Wherever a method is named below, the value is a machine-learned estimate of what it would give, not a calculation or measurement. Some random noise has been added.

We report the ML-DFT-HSE06 association energy for neutral pair from neutral constituents (energy cost of separating the pair) for As on a lattice site complexed with vanadium on a lattice site in α-germanium as 1.21 eV.
The pairing energy (neutral defects, positive means attraction) that ML-DFT-HSE06 assigns to a pair made of the zinc vacancy and a vanadium interstitial in GaInO$_{4}$Zn (P2/m, an ordered alloy) is 8.4 eV.
Result for a layer of In(101) on a substrate of Ta2O5(111) with 1.0e15 F atoms per square centimetre sandwiched between them (remark: this method failed a lab check: a work of adhesion's change between two substrates), ML-r²SCAN+rVV10 level, relaxed work of separation (impurity left on the energetically preferred surface): 1.09 J/m2.
We report the ML-DFT-r2SCAN film-substrate work of separation (including relaxation, with the impurity remaining on the surface where it is more stable) for the Pt(111)/SrMoO4(001) stack with Si at an areal density of 3.4 nm^-2 between the layers (remark: not checked against measurements) as 0.6 J/m2.
The ML-DFT-HSE06 result for the complex binding energy for neutral pair from neutral constituents (isolated defects minus complex) of the v_N-Mn_i complex in h-boron nitride (P6_3/mmc, no. 194) is about 3.72 eV.
Here the interfacial dopant segregation energy for interstitial O at the interface of Cu on Si(001) (remark: an idealized interface) is given by ML-DFT-r2SCAN as 0.13 eV.
Checked the ML-r²SCAN+rVV10 relaxed work of adhesion for the interface between V(110) and V-terminated SrVO3(001) containing an amount of Cl equivalent to 2/3 ML (remark: this method has passed no lab check, and failed one on pairs that react) and got 0.48 J/m2.
When a single Bi2C2V defect in diamond cubic elemental silicon (Fd-3m) (remark: all defects neutral) is treated with ML-DFT-HSE06, the total vacancy-dopant binding energy is about 4.73 eV.
With exchange and correlation described by ML-DFT-HSE06, the pairing energy for neutral defects (energy released on pairing) for the Cr-Cd pair (Cr$_\text{i}$–Cd$_\text{C}$) in cubic carbon (Fd$\bar{3}$m, no. 227) is about 5.33 eV.
Here the binding energy (positive if they attract) (between neutral defects) for Cu on W's site next to interstitial Ni in 2H-WSe2 (P63/mmc) is given by ML-DFT-HSE06 as 2.1 eV.
Using ML-DFT-r2SCAN, we find that the dopant segregation energy for Zn at a site normally held by Ge at the Tl (hcp)/Ge(110) interface (remark: an idealized interface) is about -0.7 eV.
Modelling Ba on a lattice site next to B on a lattice site in diamond cubic Si with ML-DFT-HSE06, one finds that the E_b (neutral defects, isolated defects minus complex) is 1.1 eV.
The separation energy per unit area (after relaxation, impurity kept on the side that minimizes the energy) obtained with ML-r²SCAN+rVV10 for the TiN(001)/HfSi(111) interface after the addition of Cl at 1/2 monolayer coverage (remark: this method has passed no lab check, and failed one on pairs that react) is 0.97 J/m2.
The best-site segregation energy for an interstitial Ni atom where K meets Si(111) (remark: an idealized interface), according to ML-DFT-r2SCAN, is -0.9 eV.
For the NbGe2 (CrSi2 type)/Si(001) heterointerface hosting Pd at an interstitial site (remark: an idealized interface), the interface segregation energy (referenced to the dopant inside the semiconductor, negative if the best interface site attracts it) at the ML-DFT-r2SCAN level of theory is -1.5 eV.
